Neural-network predictions for materials that may not exist (not first-principles results)

[ML-r²SCAN] amorphous HfO2 covered by crystalline Tl (remark: a learned potential made the glass): work of separation W_sep without relaxation = 0.26 J/m^2
[ML-r²SCAN] Mo2GeC in R3m, rhombohedral: K_0 = 223 GPa
[ML-GGA-PBEsol] Rh3Cu2 in C2/m, monoclinic: K_0 = 238 GPa
[ML-r2SCAN+rVV10 with HSE06 band edges] Zn2SnSe4 in I-4, Al on Sn's site (remark: further charges may be stable): acceptor level (0/-) above E_v = 0.17 eV
[ML-HSE06 with spin–orbit coupling] GaSb0.6875As0.3125/In0.0625Al0.5625Ga0.375Sb heterostructure, pseudomorphic on InAs0.8125Sb0.1875(001) (remark: this method failed a lab check): CBO (In0.0625Al0.5625Ga0.375Sb relative to GaAs0.3125Sb0.6875) = 0.84 eV
[ML-r2SCAN+U] KFeMo2O8 in P-3m1, trigonal, neutral missing O atom, O-rich: formation energy E_f = 4.03 eV
[ML-r2SCAN+D3] a-As48Se28Sb12S12 (remark: a learned potential made the glass): energy of formation = -0.01 eV/atom
[ML-r2SCAN+rVV10] YTmZn2Ag2Te6 in P2: CBM effective mass = 0.56 m₀
[ML-r2SCAN+rVV10 with HSE06 band edges] Nb2CS2/1L antimonene (remark: this method failed a lab check): E_c − E_F at the interface = 1.59 eV
[ML-r2SCAN+rVV10, quasi-harmonic to first order] Au2TiSe2S in Cmc21, orthorhombic: r2SCAN-calculated average linear thermal expansivity at room temperature = 8.7 ppm/K
[ML-r2SCAN+rVV10 with HSE06 band edges] Ru(0001)/rock salt-type NaF(001) interface: E_c − E_F at the interface = 4.35 eV
[ML-r²SCAN] Sr4Pt in Pm-3m, cubic: ħω_p = 2.89 eV